ML estimates (not simulated directly).

With ML-r²SCAN+rVV10, we obtain for Sb₃AsSe₃ [P2₁/m, monoclinic] a mean electron effective mass of 0.170 electron masses.
With ML-DFT (r2SCAN), we obtain for Co₂MnGa [P4/mmm, tetragonal] a formation energy of -0.18 eV per atom.
With ML-r²SCAN+rVV10, we obtain for Ba(110) bonded to rock salt-structured NaF(110) (remark: this method failed a lab check) a work of separation of 0.59 J/m².
With ML-HSE06 + SOC, we obtain for a SiGe (75% Ge)/AlGaP (50% Al) heterostructure, strained to GaP (001) (remark: this method failed a lab check) a hole barrier from the first layer into the second of 1.36 eV.
Calculations on a CdS₀.₃₁₂₅Se₀.₆₂₅Te₀.₀₆₂₅/InGaAs (68.75% In) heterostructure, strained to Zn₀.₉₃₇₅Mg₀.₀₆₂₅Te (110) with ML-HSE06 + SOC (remark: this method failed a lab check) yield a hole barrier from the first layer into the second of -0.88 eV.
Calculations on amorphous In72Ga18Sn10 oxide with ML-r²SCAN+rVV10 (remark: a learned potential made the glass) yield a Young's modulus of 112 GPa.
Calculations on a vacancy on the fluorine sublattice in BiSF [P4/nmm, tetragonal] (at the defect's most favorable μ limit) with ML-r²SCAN with HSE06 band edges (remark: further charges may be stable) yield a formation energy with Fermi level in mid gap of -0.20 eV.
With ML-DFT (r2SCAN), we obtain for ScSb on GaSb(001) an interface energy of 0.65 J/m².